Surrogate-model predictions

crystal	symmetry	case	method	remark	result
wurtzite AlN	P63mc	Si on Al's site next to Sn on Al's site	ML-HSE06	-	fixed-charge binding energy for Si_Al(+1) + Sn_Al(+1) → Si_Al–Sn_Al(+2) -0.5 eV
ZB GaAs	-	one Hf atom in place of a host Ga atom with Te substituting for As as its nearest neighbour	ML-HSE06	-	equilibrium binding energy at mid-gap -0.36 eV
monoclinic HfO2	P21/c	Cu on Hf's site next to Sc on Hf's site	ML-estimated HSE06	shallow levels aren't counted	ε(+1/0) above the valence band maximum 0.53 eV
monoclinic ZrO2	-	interstitial Cr beside substitutional La on the Zr sublattice	estimated HSE06	-	complex binding energy for total charge -1 0.32 eV
4H-SiC	-	Cl_C substitution paired with a Fe interstitial	surrogate HSE06	shallow levels aren't counted	transition level for +3/+2 relative to the VBM 1.43 eV
wurtzite GaN	P63mc	nearest-neighbour configuration of Ca substituting for Ga and substitutional Se on the N site	estimated HSE06	-	association energy for Ca_Ga(-1) + Se_N(+1) → Ca_Ga–Se_N(0) 0.4 eV
anatase TiO2	-	one Nb atom in place of a host Ti atom and Si at a site normally held by O on neighbouring sites	surrogate HSE06	-	binding energy (positive if they attract) (Nb_Ti(+1) + Si_O(0) → Nb_Ti–Si_O(+1)) 0.23 eV
HfZrO4	Pc	Ta on Hf's site next to W on Hf's site, an ordered alloy	ML-predicted HSE06	shallow levels aren't counted	ε(-4/-5) above the valence band maximum 5.39 eV
zinc-blende ZnSe	-	complex of a carbon atom occupying a zinc site and lithium in place of one zinc atom	ML-HSE06	shallow levels aren't counted	location of ε(+1/-1) above the valence band edge 1.66 eV
α-Al2O3	-	Lu on Al's site next to interstitial O	estimated HSE06	-	binding energy (positive if they attract) (Lu_Al(0) + O_i(+1) → Lu_Al–O_i(+1)) 0.62 eV
α-quartz SiO2	P3221	As-on-Si substitution adjacent to a single N interstitial	surrogate HSE06	-	binding energy for As_Si(+1) + N_i(0) → As_Si–N_i(+1) 0.38 eV
wurtzite ZnO	-	interstitial Li next to interstitial Li	surrogate HSE06	-	binding energy (positive if they attract) (Fermi level at mid-gap) -0.32 eV
zinc-blende CdTe	-	Cd-site Ge with an adjacent Cd vacancy in the -2 charge state	ML-predicted r2SCAN	-	migration enthalpy 1.49 eV
Si-I	-	interstitial Li beside a Cu_i interstitial	ML-HSE06	-	stabilization energy of the pair in Cu_i(+1) + Li_i(+1) → Cu_i–Li_i(+2) -0.23 eV
La2O3	P-3m1	Co migration by the interstitial mechanism, hexagonal, charge +2	surrogate r2SCAN	-	migration barrier 1.11 eV
monoclinic Ga2O3	-	Be replacing a Ga atom paired with interstitial Cl	ML-predicted HSE06	shallow levels aren't counted	ε(0/-1) above the valence band maximum 3.4 eV
zircon-type HfSiO4	-	C_O-V_Si pair	ML-predicted HSE06	-	energy gain upon C_O(+1) + v_Si(-1) → C_O–v_Si(0) 6.99 eV
MgO	Fm-3m	Ge-on-Mg substitution with one Y atom in place of a host Mg atom as its nearest neighbour	ML-HSE06	-	binding energy, neutral complex from neutral partners 1.11 eV
beta-Si3N4	-	one Nb atom in place of a host Si atom and an interstitial Be atom side by side	ML-HSE06	-	binding energy, neutral complex from neutral partners 1.44 eV
α-quartz GeO2	-	germanium vacancy next to interstitial nickel	estimated HSE06	-	stabilization energy of the pair in v_Ge(-4) + Ni_i(0) → v_Ge–Ni_i(-4) 2.08 eV
rutile SnO2	-	C on Sn's site next to a vacancy of Sn	surrogate HSE06	shallow levels aren't counted	ε(0/-1) measured down from the conduction band edge 0.98 eV